formula & functional & remark & work of interfacial separation per unit area [J m⁻²] \\
\hline
calcium hexaboride-structured YB$_6$(111) covered by Cd(0001) & ML-r2SCAN+rVV10 & this method failed a lab check & 0.9 \\
M′-fergusonite-structured YTaO$_4$(−111) covered by Bi(0001) & ML-r2SCAN+rVV10 & this method failed a lab check & 0.3 \\
anti-rutile-structured Ti$_2$N(110) covered by Au(001) & ML-r2SCAN+rVV10 & this method failed a lab check & 3.5 \\
Sr-ended orthorhombic perovskite-structured SrZrO$_3$(101) covered by Sn(100) & ML-r2SCAN+rVV10 & this method failed a lab check & 0.7 \\
fluorite-structured NiSi$_2$(111) covered by Ru(0001) & ML-r2SCAN+rVV10 & this method failed a lab check & 4.1 \\
B-ended aluminium diboride-structured ZrB$_2$(0001) covered by Pt(111) & ML-r2SCAN+rVV10 & this method failed a lab check & 4.7 \\
B-ended aluminium diboride-structured TaB$_2$(0001) covered by Ni(001) & ML-r2SCAN+rVV10 & this method failed a lab check & 4.6 \\
ZrO2-ended cubic perovskite-structured BaZrO$_3$(001) covered by Pt(001) & ML-r2SCAN+rVV10 & this method failed a lab check & 1.6 \\
andalusite-structured Al$_2$SiO$_5$(101) covered by Zn(0001) & ML-r2SCAN+rVV10 & this method failed a lab check & 0.5 \\
MoSi-ended A15-structured Mo$_3$Si(001) covered by Y(0001) & ML-r2SCAN+rVV10 & this method failed a lab check & 3.4 \\
Fe(110) on HfO2(101) (tetragonal zirconia structure) & ML-r2SCAN+rVV10 & this method failed a lab check & 1.7 \\
rock salt-structured KCl(001) covered by Ir(001) & ML-r2SCAN+rVV10 & this method failed a lab check & 0.5 \\
MnP-structured NiSi(011) covered by Pb(111) & ML-r2SCAN+rVV10 & this method failed a lab check & 1.4 \\
aluminium diboride-structured ScB$_2$(10−11) covered by Co(0001) & ML-r2SCAN+rVV10 & this method failed a lab check & 3.7 \\
rock salt-structured SrO(001) covered by Zn(0001) & ML-r2SCAN+rVV10 & this method failed a lab check & 0.8 \\
Ca-ended orthorhombic perovskite-structured CaSnO$_3$(010) covered by Ag(111) & ML-r2SCAN+rVV10 & this method failed a lab check & 0.7 \\